A fitted model's guesses for real and hypothetical materials

According to ML-r²SCAN with HSE06 band edges, InGaAs2 (001) with a VPd2 overlayer (remark: this method failed a lab check) has a Schottky barrier height for electrons of 0.0 eV.

According to ML-r²SCAN with HSE06 band edges, ScAu on O-terminated diamond(001) (remark: this method failed a lab check) has a Schottky barrier height for electrons of 3.7 eV.

According to ML-r²SCAN with HSE06 band edges, Si (111) with a NbCrN overlayer, with Ir segregation (remark: this method failed a lab check) has a Schottky barrier height for electrons of 0.5 eV.

According to ML-r²SCAN with HSE06 band edges, InAlAs2 (110) with a Zr3Cu4Si2 overlayer (remark: this method failed a lab check) has a Schottky barrier height for electrons of 0.4 eV.

According to ML-r²SCAN with HSE06 band edges, HfRh3 on AlGaN2(10-10) (remark: this method failed a lab check) has a Schottky barrier height for electrons of 2.0 eV.

According to ML-r²SCAN with HSE06 band edges, ZnO (000-1) with a Nb6C5 overlayer (remark: this method failed a lab check) has a Schottky barrier height for electrons of 0.1 eV.

According to ML-r²SCAN with HSE06 band edges, InP (001) with a ScNiGa2 overlayer (remark: this method failed a lab check) has a Schottky barrier height for electrons of 0.2 eV.

According to ML-r²SCAN with HSE06 band edges, c-BN (110) with a HfIr3 overlayer (remark: this method failed a lab check) has a Schottky barrier height for electrons of 3.1 eV.

At the ML-r²SCAN with HSE06 band edges level, diamond (111) with a Zr2Si overlayer (remark: this method failed a lab check) shows a Schottky barrier height for electrons of 4.1 eV.

At the ML-r²SCAN with HSE06 band edges level, ZnO (0001) with a CaSi overlayer (remark: this method failed a lab check) shows a Schottky barrier height for electrons of -0.8 eV.

According to ML-r²SCAN with HSE06 band edges, Ga2AsP (001) with a Cu2Sb overlayer (remark: this method failed a lab check) has a Schottky barrier height for electrons of 1.2 eV.

According to ML-r²SCAN with HSE06 band edges, β-Ga2O3 (001) with a NbB overlayer (remark: this method failed a lab check) has a Schottky barrier height for electrons of 0.2 eV.